## TiNbSbO6 (space group Pna2_1)
ML-DFT-r2SCAN results
valence-band hole effective mass: 2.0 m_0

## HfRh on BAs(001)
ML-r2SCAN with HSE06 band edges results
remark: this method failed a lab check
electron barrier height: 1.2 eV